According to ML-r2SCAN+rVV10, hexagonal ScB2(10-11) deposited on rhombohedral LaCuO2(01-12) (remark: this method failed a lab check) has a work of separation (WoS) of 1.6 J m-2.